Surrogate-model predictions for materials that may not exist

Hf8Sc12Al5Cu10Ni2Ir3 (Cmm2), point defect V_Ir (q = 0), Ir-rich
functional: ML-DFT (r2SCAN)
energy of formation: 3.56 eV

Th6Ti3Cu3WO24 (P-1), point defect V_O (q = 0), O-rich
functional: ML-DFT (r2SCAN)
energy of formation: 3.09 eV

Sr2Ti3Fe3SbAs2Se4 (Cm), point defect V_As (q = 0), As-rich
functional: ML-r2SCAN+rVV10
energy of formation: 3.37 eV

HfGe2N4 (R-3m), point defect V_N (q = 0), N-rich
functional: ML-DFT (r2SCAN)
energy of formation: 2.16 eV

Zr2Ge3Si (Pmma), point defect V_Si (q = 0), Si-rich
functional: ML-DFT (r2SCAN)
energy of formation: 1.05 eV

copper lithium osmium oxide CuLi2OsO6 (P2_1/c), point defect V_O (q = 0), O-rich
functional: ML-DFT (r2SCAN)
energy of formation: 0.94 eV

Cu2Se3S (P-1), neutral S vacancy, S-rich
functional: ML-r2SCAN+rVV10
energy of formation: 0.87 eV

scandium niobium nitride Sc5NbN6 (C2/m), point defect V_N (q = 0), N-rich
functional: ML-DFT (r2SCAN)
energy of formation: 3.99 eV

Ni4Sr4Zr7CrO24 (R3), point defect V_O (q = 0), O-rich
functional: ML-DFT (r2SCAN)
energy of formation: 3.04 eV

CoMoTeO6 (P2_12_12), point defect V_O (q = 0), O-rich
functional: ML-r2SCAN+U+rVV10
energy of formation: 3.53 eV

chromium manganese carbide Cr2MnC2 (Cmcm), point defect V_Cr (q = 0), Cr-rich
functional: ML-DFT (r2SCAN)
energy of formation: 2.04 eV

sodium fluoride NaF (Fm-3m), point defect V_Na (q = 0), Na-rich
functional: ML-r2SCAN+rVV10
energy of formation: 7.33 eV

ZnNi2 (P63/mmc), neutral Ni vacancy, Ni-rich
functional: ML-DFT (r2SCAN)
energy of formation: 0.87 eV

Ca4YSbS4 (I4/m), point defect V_S (q = 0), S-rich
functional: ML-r2SCAN+rVV10
energy of formation: 5.22 eV

BaPtMg (P63/mmc), neutral Ba vacancy, Ba-rich
functional: ML-DFT (r2SCAN)
energy of formation: 2.06 eV

La-Mg-Ru-Pd compound La2Mg4RuPd (Amm2), point defect V_Pd (q = 0), Pd-rich
functional: ML-DFT (r2SCAN)
energy of formation: 2.10 eV

WMoO4 (Cmmm), neutral O vacancy, O-rich
functional: ML-DFT (r2SCAN)
energy of formation: 5.53 eV

lanthanum scandium ruthenium oxide LaScRuO6 (P312), point defect V_Ru (q = 0), Ru-rich
functional: ML-DFT (r2SCAN)
energy of formation: 7.40 eV

cesium rhodium oxide Cs2RhO3 (Cmcm), point defect V_Rh (q = 0), Rh-rich
functional: ML-r2SCAN+rVV10
energy of formation: 2.74 eV

strontium iron sulfide Sr2Fe6S11 (Pnnm), point defect V_S (q = 0), S-rich
functional: ML-DFT (r2SCAN)
energy of formation: 1.68 eV

manganese silicide MnSi (P2_13), point defect V_Si (q = 0), Si-rich
functional: ML-DFT (r2SCAN)
energy of formation: 2.18 eV

Zn-Ga-Al compound Zn3Ga3Al (R-3), point defect V_Al (q = 0), Al-rich
functional: ML-DFT (r2SCAN)
energy of formation: 0.16 eV

magnesium molybdenum oxide MgMoO4 (P2/c), point defect V_O (q = 0), O-rich
functional: ML-r2SCAN+U
energy of formation: 4.31 eV

double perovskite Ba2GdNbO6 (I4/m), point defect V_O (q = 0), O-rich
functional: ML-DFT (r2SCAN)
energy of formation: 6.60 eV

RbBaB3O6 (P6_322), point defect V_Rb (q = 0), Rb-rich
functional: ML-DFT (r2SCAN)
energy of formation: 5.26 eV

zinc zirconium fluoride ZnZr2F10 (C2/c), point defect V_F (q = 0), F-rich
functional: ML-DFT (r2SCAN)
energy of formation: 5.76 eV

Ga2VO4 (P4122), neutral O vacancy, O-rich
functional: ML-DFT (r2SCAN)
energy of formation: 4.60 eV

BaCaPdTiO6 (F-43m), point defect V_O (q = 0), O-rich
functional: ML-DFT (r2SCAN)
energy of formation: 1.86 eV

Zn3In(BO3)3 (Cmc2_1), point defect V_O (q = 0), O-rich
functional: ML-DFT (r2SCAN)
energy of formation: 4.91 eV

Tl12Ge4Se9S3 (R3m), neutral S vacancy, S-rich
functional: ML-DFT (r2SCAN)
energy of formation: 1.91 eV

C8H12BrN3O3S (P21), neutral H vacancy, H-rich
functional: ML-DFT (r2SCAN)
energy of formation: 1.75 eV

La-Mg-Cr compound LaMg3Cr (P2_1/m), point defect V_Mg (q = 0), Mg-rich
functional: ML-DFT (r2SCAN)
energy of formation: 0.92 eV